Estimates, from a fitted model

In the case of Ga4N6Sr3, the room-temperature ML-estimated elastic stiffness c_11 is 206 GPa.
In the case of NaEuS1.9O0.1, the room-temperature ML-estimated band gap is 0.69 eV.
In the case of RuTlO3, the room-temperature ML-estimated band gap is 0.09 eV.
In the case of Tl0.3Ag0.7CuS, the room-temperature ML-estimated thermal conductivity κ is 0.436 W/(m K).
In the case of Ce4GeIr, the room-temperature ML-estimated bulk modulus is 47.5 GPa.
In the case of LaKCs2Cl6, the room-temperature ML-estimated formation enthalpy per atom is -2.40 eV atom⁻¹.
In the case of PdBiLi, the room-temperature ML-estimated thermal conductivity κ is 24.7 W/(m K).
In the case of Li0.15Ag0.45Sn2As2, the room-temperature ML-estimated band gap is 0.77 eV.